According to ML-HSE06 + SOC, AlxGa1−xAs (x = 0.125)/AlxGa1−xSb (x = 0.25) on a (001) GaSb substrate (remark: this method failed a lab check) has an electron barrier from the first layer into the second of 0.9 eV.

According to ML-HSE06 + SOC, InxAl1−xAs (x = 0.6875)/InxGa1−xAs (x = 0.4375) on a (110) GaSb substrate (remark: this method failed a lab check) has an electron barrier from the first layer into the second of -0.4 eV.